Formula	Symmetry	Functional	Shear elastic modulus [GPa]
Mg2Ta2ZnFeNi3O12	P-1	ML-r2SCAN+U	72